A fitted model's guesses for known or invented materials

Calculations on the (130) surface of GeTi2GaN in Cmcm with ML-r²SCAN yield an E_surf of 1.21 J/m^2.